Throughout this document, values are a machine-learned model's estimates of what the named functional would produce, not calculations or measurements. Some random noise has been added.

Next is substitutional Bi on the Si site in the interfacial region of TiAl/SiGe(110) (remark: an idealized interface), where ML-estimated r2SCAN puts the interface segregation energy (lowest-energy interface site minus semiconductor bulk site) at -1.4 eV.
The predicted pair binding energy for a single Cl atom replacing O and Pd occupying one N site on neighbouring sites in orthorhombic Si2N2O (remark: all defects neutral), using ML-estimated HSE06, is 3.8 eV.
As for the 1NN complex of an interstitial Na atom with Ta occupying one Ge site in Ge (Fd-3m), the association energy (energy released on pairing, with all species neutral) with ML-estimated HSE06 comes out at 0.59 eV.
ML-estimated HSE06 puts the binding energy (cost of moving the two defects far apart, all species neutral) for a single Ca atom replacing Si and the Hf interstitial side by side in SiGe (F-43m) at 2.52 eV.
In the ML-estimated HSE06 description of a pair of adjacent defects in Si (Fd-3m) comprising Ga on a host lattice site and Nb occupying one Si site, the neutral binding energy (referenced to the two isolated neutral defects, positive if pairing is favoured) is about 0.78 eV.
ML-estimated r2SCAN+rVV10 | Zr-ended ZrB2(0001) (aluminium diboride structure) covered first with S at 4.8 atoms per nm² and then with Ce(001) (remark: this method has passed no lab check, and failed one on pairs that react) | work of separation | 2.8 J/m²
If you need the dopant segregation energy for substitutional Zn on the Si site at the interface of Si(001) with an overlayer of amorphous HfSiO4 (remark: an idealized interface; a learned potential made the glass), ML-estimated r2SCAN gives 0.3 eV.
Result for S on the Si sublattice at an interface site in the Pt (fcc)/Si(110) stack (remark: an idealized interface), ML-estimated r2SCAN level, interface segregation energy (referenced to the dopant inside the semiconductor, negative if the best interface site attracts it): about -2.42 eV.
For H occupying one Si site and Nb at a site normally held by Ge on neighbouring sites in SiGe, we find the ML-estimated HSE06 neutral-pair binding energy (positive when the pair is more stable than its separate neutral parts) to be 2.66 eV.
The ML-estimated r2SCAN interfacial work of separation (both surfaces relaxed, impurity retained by the one that binds it more strongly) for the Ta(110)/YOF(0001) (rhombohedral oxyfluoride structure) interface after the addition of 1/4 ML of Mg (remark: not checked against measurements) is 0.60 J/m2.
Density functional theory with ML-estimated r2SCAN puts the segregation energy per dopant atom for Ti at an interstitial site at the boundary between SiGe(110) and a film of Pt2Si (ThH2 type) (remark: an idealized interface) at about -1.9 eV.
For the binding energy (separated minus paired, all defects neutral) of the Al_i defect directly beside an interstitial Li atom in SiGe, ML-estimated HSE06 yields about 0.8 eV.
What does ML-estimated r2SCAN give for the relaxed adhesion energy (work per area to split the interface, minimized over which surface keeps the impurity) of Cr(110) deposited over 0.19 ML of N on Ta2O5(111) (B-type pentoxide structure) (remark: not checked against measurements)? 1.4 J/m2.
The ML-estimated HSE06 value of the binding energy (cost of moving the two defects far apart, all species neutral) for a defect pair in SiGe (F-43m) with the Ta-on-Si substitution next to one Al atom in an interstitial position is 1.97 eV.
For a system consisting of monolayer WSe2 with Cl on the Se sublattice sitting right next to C occupying one W site, the ML-estimated HSE06 binding energy (drop in energy from two distant neutral defects to one neutral pair) is about 2.4 eV.
